Estimates, from a fitted model

For each compound: ML-estimated volume per atom [Å³ per atom]; ML-estimated total thermal conductivity [W/(m K)]
Sr$_2$ScCl$_7$ 26.8, 1.10
RbMgBr3 30.7, 0.72
YbSc$_3$B$_4$O$_{12}$ 10.55, 7.5
orthorhombic NiH$_4$C$_6$O$_2$N$_2$ (No. 26) 11.19, 2.91
CsCeH$_2$S$_2$O$_9$ 14.42, 1.70
Fe5S5Br 18.62, 2.67
AlBi₄Br₄ 35.3, 0.449
Rb3LiMo2O8 18.53, 1.38
SrCuTe 26.9, 2.25
Ga$_{0.9}$C$_{0.1}$Ru 13.61, 16.5
EuB$_{2.91}$Fe$_{0.09}$O$_6$ 10.25, 6.3
Lu$_2$AlO$_4$F 12.52, 4.13
CaBi$_3$Li$_5$O$_8$ 13.21, 1.35
Al$_{14}$Cr$_3$Sb$_6$As$_{14}$ 22.8, 3.49
hexagonal Eu$_2$Mn$_3$Cu$_9$As$_7$ (No. 174) 16.38, 3.46
SbPPd$_5$ 15.53, 17.0
orthorhombic CsSiS$_3$ (No. 33) 29.3, 0.95
Pr2TiZnO6 12.18, 2.49
CdCeS₇Sn₂Ti 23.0, 0.54
DyKO₂ 16.14, 5.1
BaRu(GeO$_3$)$_3$ 14.47, 2.26
RbBaH$_3$ 22.8, 2.43
TbTa$_3$B$_8$ 9.74, 43.1
TaPdF7 14.45, 2.18
orthorhombic Mn$_2$Cu$_7$S$_2$O$_7$ (No. 19) 12.65, 1.44
monoclinic AlH$_4$C$_6$S$_2$BrCl$_4$ (No. 14) 18.00, 2.06
AsH$_4$O$_2$I$_3$ 21.3, 1.06
EuAl3B4O12 8.99, 8.7
ZrP$_2$S$_7$ 24.4, 2.19
TiTlCu$_2$ 15.39, 20.1
MnGaCu$_2$ 13.18, 47.5